Estimates from a network trained on simulations:

Q: What does ML-r²SCAN give for a (10-1)-oriented surface of Ga2TlCsS4 in C2/c, #15?
A: The surface energy γ is 0.2 J/m^2.

Q: What does ML-r²SCAN give for a (100)-oriented surface of iron germanium sulfide in Fd-3m, #227?
A: The surface energy γ is 0.4 J/m^2.

Task: estimate the ML-r2SCAN+D4 result for a (20-1)-oriented surface of Ge2SnP3 in C2/m, #12.
Answer: surface energy γ 0.1 J/m^2

Q: What does ML-r2SCAN+rVV10 give for the (100) surface of TiAuP in I4/mmm?
A: The surface energy γ is 1.1 J/m^2.

Task: estimate the ML-r²SCAN result for a (10-10)-oriented surface of In3Au4Sb3 in P3m1, #156.
Answer: surface energy γ 0.5 J/m^2

Task: estimate the ML-r²SCAN result for a (211)-oriented surface of Rh7ZnAu4 in P-43m, #215.
Answer: surface energy γ 1.6 J/m^2

Task: estimate the ML-r²SCAN result for the (0001) surface of KSc2Ti4B10O2 in P-6m2.
Answer: surface energy γ 0.5 J/m^2

Task: estimate the ML-r²SCAN result for a (130)-oriented surface of ZnGeSiO5 in C2/c, #15.
Answer: surface energy γ 1.2 J/m^2